Output of a DFT surrogate for possibly hypothetical materials

We ran ML-r2SCAN with HSE06 band edges on O vacancy in Hf4Ti7SiSn4O28 (space group P-42m) (remark: further charges may be stable) and found that its (0/1−) level relative to the valence band maximum is 2.39 eV.
When a Mn-on-Ge substitution in tetragonal MgGeN$_2$ (space group I-42d) is calculated with ML-DFT-HSE06 (remark: further charges may be stable), the (0/1−) level relative to the valence band maximum is 2.28 eV.
When a vacancy on the Ga sublattice in monoclinic GaAs (space group C2/m) is calculated with ML-r2SCAN+rVV10 with HSE06 band edges (remark: further charges may be stable), the (0/1−) level relative to the valence band maximum is 0.13 eV.
We ran ML-DFT-HSE06 on Be on B's site in BiB2O4F (space group P32) (remark: further charges may be stable) and found that its (0/1−) level relative to the valence band maximum is 0.75 eV.